Estimates for ideal, clean interfaces

With ML-predicted r2SCAN+rVV10, we obtain for the CoO(100)/PbZrO3(001) interface a work per unit area to separate the interface into two free surfaces of 2.15 J m-2.
With ML-predicted r2SCAN+rVV10, we obtain for the Ti6O(0001)/Mg4Ta2O9(0001) interface (remark: this method failed a lab check: work of separation) a work per unit area to separate the interface into two free surfaces of 2.4 J m-2.
Calculations on the AgYTe2(001)/LuNbO4(010) interface with ML-predicted r2SCAN+rVV10 yield a work per unit area to separate the interface into two free surfaces of 0.58 J m-2.
Calculations on the MgAg(100)/AuSn4(010) interface with ML-predicted r2SCAN+rVV10 yield a work per unit area to separate the interface into two free surfaces of 1.46 J m-2.
With ML-predicted r2SCAN+rVV10, we obtain for the CrB(010)/LuPd(100) interface a work per unit area to separate the interface into two free surfaces of 3.97 J m-2.
With ML-predicted r2SCAN+rVV10, we obtain for the V3Sb(111)/Co2MnSi(111) interface a work per unit area to separate the interface into two free surfaces of 5.35 J m-2.
With ML-predicted r2SCAN+rVV10, we obtain for the Ce(111)/B-terminated AlB2(0001) interface (remark: this method has passed no lab check, and failed one on pairs that react) a reversible work per unit area to separate the interface into two free surfaces of 3.95 J m-2.
Calculations on the Au(100)/tetragonal ZrO2(100) interface with ML-predicted r2SCAN+rVV10 (remark: this method failed a lab check: work of separation) yield a work per unit area to separate the interface into two free surfaces of 0.98 J m-2.